Estimates for ideal, clean interfaces

crystal; theory; remark; interfacial work of separation [J m⁻²]
calcium(111)/hafnium oxide (100) (polar orthorhombic hafnia structure); surrogate r²SCAN+rVV10; this method failed a lab check: a work of adhesion's change between two substrates; 1.67
Pa-3 palladium diantimonide (100) grown on P-3m1 Co2AlSi2(11-20); surrogate r²SCAN+rVV10; -; 1.67
Im-3m W(110) on P21/m Y2S3(10-1); surrogate r²SCAN+rVV10; this method failed a lab check: work of separation; 1.51
magnesium(0001)/rhenium diboride (10−10) (rhenium diboride structure); surrogate r²SCAN+rVV10; this method has passed no lab check, and failed one on pairs that react; 3.05
Pm-3m VRh3(111) grown on Pmmn Cu3Al(100); surrogate r²SCAN+rVV10; -; 4.46
Im-3m Ir3Ge7(100) grown on P4/nmm NdSF(001); surrogate r²SCAN+rVV10; this method failed a lab check: work of separation; 0.97
R-3c Zr3O(0001) grown on Im-3m vanadium(100); surrogate r²SCAN+rVV10; -; 4
4H silicon carbide (0001)B grown on P63/mmc molybdenum ditelluride (0001); surrogate r²SCAN+rVV10; -; 0.61
Pnma palladium monogermanide (101) grown on Pm-3m ruthenium aluminide (111); surrogate r²SCAN+rVV10; -; 4.17
P6/mmm SrAg5(11-21) on Cmc21 K2S3(010); surrogate r²SCAN+rVV10; this method failed a lab check: work of separation; 1.35
Fd-3m NdMg2(100) on I4/mcm SrS2(001); surrogate r²SCAN+rVV10; this method failed a lab check: work of separation; 2.52
Pm-3m LaZn(100) on I4/mcm Nb5Ge3(211); surrogate r²SCAN+rVV10; -; 3.09
Fm-3m gold(111) grown on Fd-3m zinc aluminate (111); surrogate r²SCAN+rVV10; this method failed a lab check: work of separation; 1.73
I4/mcm pentamolybdenum trisilicide (110) grown on P42/mnm titanium dioxide (101); surrogate r²SCAN+rVV10; this method failed a lab check: work of separation; 1.93
P-62m tantalum nitride (10-10) grown on Pnma strontium hydride (011); surrogate r²SCAN+rVV10; this method failed a lab check: work of separation; 2.02
Fm-3m aluminum(110) grown on P6/mmm scandium diboride (0001); surrogate r²SCAN+rVV10; -; 3.71
P63/mmc nickel arsenide (10-10) grown on Fm-3m barium oxide (100); surrogate r²SCAN+rVV10; this method failed a lab check: work of separation; 0.72
Pm-3m TiRu(100) grown on C2/m Nb6C5(11-1); surrogate r²SCAN+rVV10; -; 4.39
P63/mmc carbon(0001) grown on P212121 ZnO2H2(010); surrogate r²SCAN+rVV10; this method failed a lab check: work of separation; 0.32
lanthanum(111)/sodium oxide (111) (antifluorite structure); surrogate r²SCAN+rVV10; this method failed a lab check: a work of adhesion's change between two substrates; 0.85
I4/mmm Hf3Te2(001) grown on F-43m gallium antimonide (110); surrogate r²SCAN+rVV10; this method failed a lab check: work of separation; 0.27
Fm-3m Pb(110) on R-3 CaMgC2O6(10-11); surrogate r²SCAN+rVV10; this method failed a lab check: work of separation; 0.34
silver(111)/B-ended yttrium diboride (0001) (aluminium diboride structure); surrogate r²SCAN+rVV10; this method has passed no lab check, and failed one on pairs that react; 3.05
nickel(001)/hafnium carbide (001) (rock salt structure); surrogate r²SCAN+rVV10; this method has passed no lab check, and failed one on pairs that react; 3.25
P-4m2 AlInAs2(001) [zincblende (100)] on P-4m2 InGaP2(100) [zincblende (110)]; surrogate r²SCAN+rVV10; -; 0.91
Pm-3m ThRh3(110) on Pbcn Rh2S3(001); surrogate r²SCAN+rVV10; this method failed a lab check: work of separation; 3.27
P-3m1 zirconium ditelluride (0001) grown on Cmcm titanium disilicide (021); surrogate r²SCAN+rVV10; -; 0.46
P-6m2 niobium nitride (10-10) grown on Fm-3m lanthanum monosulfide (100); surrogate r²SCAN+rVV10; -; 2.18
Cmcm YGe3(001) grown on P21/c SrBiO3(011); surrogate r²SCAN+rVV10; this method failed a lab check: work of separation; 2.11
Pm-3m VIr3(110) grown on Pnnm nickel diantimonide (010); surrogate r²SCAN+rVV10; -; 3.35
Fm-3m Cu(100) on P6/mmm ScB2(11-20); surrogate r²SCAN+rVV10; -; 3.49
Pnnm ruthenium diarsenide (010) grown on I-42d silica(110); surrogate r²SCAN+rVV10; -; 0.88